Surrogate-model predictions

[ML-predicted r2SCAN+rVV10] F-43m AlP(110) on Fm-3m KBr(110): ideal work of separation (W_sep) = 0.4 J m⁻²
[ML-predicted r2SCAN+rVV10] enargite Cu₃AsS₄(010)/tetragonal ZrO₂(101): ideal work of separation (W_sep) = 0.8 J m⁻²
[ML-predicted r2SCAN+rVV10] hexagonal Mg(0001)/L12 NbIr₃(100): ideal work of separation (W_sep) = 4 J m⁻²
[ML-predicted r2SCAN+rVV10] I4/mmm Pt2Si(101) on Fm-3m Ni(110): ideal work of separation (W_sep) = 4 J m⁻²
[ML-predicted r2SCAN+rVV10] P213 CoSi(111) on Fm-3m YB12(111): ideal work of separation (W_sep) = 4.5 J m⁻²
[ML-predicted r2SCAN+rVV10] Pm-3m YbHg(110) on R-3c GaF3(01-12) (remark: this method failed a lab check: work of separation): ideal work of separation (W_sep) = 1.8 J m⁻²
[ML-predicted r2SCAN+rVV10] Zr(0001) on CaF2(110) (fluorite structure) (remark: this method failed a lab check: a work of adhesion's change between two substrates): separation work = 1 J m⁻²
[ML-predicted r2SCAN+rVV10] rhombohedral Y₂C(0001)/cubic PbSe(100) (remark: this method failed a lab check: work of separation): ideal work of separation (W_sep) = 2.2 J m⁻²
[ML-predicted r2SCAN+rVV10] cubic HoTe(100)/fluorite-type DyH₂(111): ideal work of separation (W_sep) = 1 J m⁻²
[ML-predicted r2SCAN+rVV10] Pnma NiSi(001) on Immm Na2PtO2(011) (remark: this method failed a lab check: work of separation): ideal work of separation (W_sep) = 0.9 J m⁻²
[ML-predicted r2SCAN+rVV10] tetragonal Mo₅Si₃(110)/B1 NaI(100) (remark: this method failed a lab check: work of separation): ideal work of separation (W_sep) = 0.8 J m⁻²
[ML-predicted r2SCAN+rVV10] hexagonal Pt₂B(0001)/tetragonal NiSi₃P₄(102) (remark: this method failed a lab check: work of separation): ideal work of separation (W_sep) = 2.9 J m⁻²
[ML-predicted r2SCAN+rVV10] α-Ga(100)/trigonal CaMg₂As₂(101̄1) (remark: this method failed a lab check: work of separation): ideal work of separation (W_sep) = 0.8 J m⁻²
[ML-predicted r2SCAN+rVV10] orthorhombic Si₂N₂O(100)/rhombohedral NaNO₃(101̄1): ideal work of separation (W_sep) = 1.6 J m⁻²
[ML-predicted r2SCAN+rVV10] P-3m1 Ag2F(01-11) on F-43m GaSb(100) (remark: this method failed a lab check: work of separation): ideal work of separation (W_sep) = 1.2 J m⁻²
[ML-predicted r2SCAN+rVV10] C15 LuIr₂(110)/orthorhombic Sr₂SnS₄(010) (remark: this method failed a lab check: work of separation): ideal work of separation (W_sep) = 1.6 J m⁻²